All results below come from a machine-learned surrogate that estimates what the named method would give; none is a calculation or measurement. Some random noise has been added.

The table lists the ML-r2SCAN+rVV10 relaxed work of separation (impurity left on the energetically preferred surface) for the interface between Ag(001) and wurtzite-type ZnO(10-10) containing an amount of Cl equivalent to 1/4 ML (remark: this method failed a lab check: a work of adhesion's change between two substrates) as 0.90 J/m2.
Within the ML-r2SCAN approximation, the work of adhesion (energy per area to part the interface into relaxed surfaces, leaving the impurity where the energy is lower) for a film of Pt(111) on HfO2(001) (baddeleyite structure) with 4.7 atoms/nm² of C at the interface (remark: not checked against measurements) takes the value about 0.7 J/m2.
In the case of the Al(001)/ζ-Fe2N-type Mo2C(110) interface after the addition of Mg at an areal density of 13.4 nm^-2 (remark: this method has passed no lab check, and failed one on pairs that react), the work of adhesion (energy per area to part the interface into relaxed surfaces, leaving the impurity where the energy is lower) from ML-r2SCAN+rVV10 is 1.8 J/m².
The ML-HSE06 number for the neutral-pair binding energy of Cu at an interstitial site as a nearest neighbour of the Al_i defect in LaAlO3 is 0.24 eV.
Here the minimum segregation energy (interface minus semiconductor interior, at the most favourable site) for the Yb/Si(110) heterointerface hosting B at an interstitial site (remark: an idealized interface) is given by ML-r2SCAN as about -3.3 eV.
